| Crystal | Space group | Method | ωp [eV] |
|---|---|---|---|
| ZrRhCu2 | Pmmn, No. 59 | ML-r2SCAN | 4.25 |
| NbMnIrZn | F-43m, No. 216 | ML-r2SCAN | 2.88 |